BiSr2BaI2Br (space group P4/mmm, #123)
functional: ML-r2SCAN meta-GGA
shear modulus: 11 GPa

PdRu2Hf3 (space group P4/mmm, #123)
functional: ML-r2SCAN meta-GGA
shear modulus: 71 GPa